Machine-learning estimates for known or invented materials (not simulated directly):

| Compound | Method | Remark | Schottky barrier Φn [eV] |
|---|---|---|---|
| film of Hf3Rh5 on AlGaAs2(110) | ML-r²SCAN with HSE06 band edges | this method failed a lab check | 0.82 |